Estimated by a model fitted to DFT

estimated r²SCAN+rVV10 run on lanthanum hafnate (110) (Fd-3m) on an yttrium scandate (100) (Pnma) substrate finished: work of separation = 1.24 J/m²
estimated r²SCAN+rVV10 run on platinum silicide (100) (Pnma) on a ThNi2(10-10) (P6/mmm) substrate finished: work of separation = 4.31 J/m²
estimated r²SCAN+rVV10 run on sodium(110) on a silicon carbide (10−10) (4H type) substrate (remark: this method failed its lab check) finished: work of separation = 1.62 J/m²
estimated r²SCAN+rVV10 run on Im-3m V(110) on Fm-3m Co(100) finished: work of separation = 5.98 J/m²